| Formula | Symmetry | Case | Theory | Remark | Result |
|---|---|---|---|---|---|
| Ga3InSe4 | P3m1, trigonal | - | ML-r2SCAN+rVV10 | - | rigidity modulus 18.3 GPa |
| Imma BaAg2(011)/Pa-3 SrN2O6(110) junction | - | - | ML-r2SCAN+rVV10 | this method failed a lab check | ideal work of separation 1.06 J m-2 |
| Rb3Sb | P6_3/mmc, hexagonal | nitrogen incorporated on the antimony sublattice | ML-DD-RSH-CAM | further charges may be stable | E(+1/0) - E_VBM 0.93 eV |
| TiCuF6 | C2/c, monoclinic | temperature: 300 K | ML-r²SCAN | - | isotopically pure κ_ph 2.68 W m⁻¹ K⁻¹ |
| Ta3LiO8 | Cmcm, orthorhombic | interstitial tantalum, at the defect's most favorable μ limit | ML-r2SCAN with HSE06 band edges | further charges may be stable | formation energy with the Fermi level at midgap -2.72 eV |
| SnCo10Ge2O16 | P-6, hexagonal | - | ML-r2SCAN+U | - | B_0 154 GPa |
| Mn2PtAl | Pnma | - | ML-r²SCAN | - | predicted band gap 0.00 eV |
| fcc Rh | - | dilute-limit La incorporation | ML-r²SCAN | - | solution energy E_sol (elemental solute reference) 0.44 eV |
| V3ReMoW2C14 | I4/m | (121) surface | ML-r²SCAN | - | WF 4.72 eV |
| glassy ZrKSrLaOxNy (Zr:K:Sr:La = 57:23:16:4, O:N = 62:38) | - | - | ML-r2SCAN+rVV10 | a learned potential made the glass | Young's modulus 80 GPa |
| bilayer ZrTe2 | - | - | ML-r2SCAN+rVV10 | this method failed a lab check | W_sep 0.323 J m-2 |
| Sb(0001) on top of CaWO4(112) | - | - | ML-r2SCAN+rVV10 with HSE06 band edges | - | Schottky barrier height for electrons 1.41 eV |
| CsLiSc2S4 | P-6m2 | - | ML-r²SCAN | - | electron effective mass m* 0.70 mₑ |
| AuSn2Ga6Zn8Mg5 | P4/nmm, tetragonal | - | ML-r²SCAN | - | rigidity modulus 22.9 GPa |
| glassy Si0.67Al0.27Sc0.06O1.835 | - | - | ML-r²SCAN | a learned potential made the glass | ΔE_form -2.99 eV per atom |
| WNbSrO6 | Pmn2_1, orthorhombic | (100) face | ML-r²SCAN | - | WF 3.63 eV |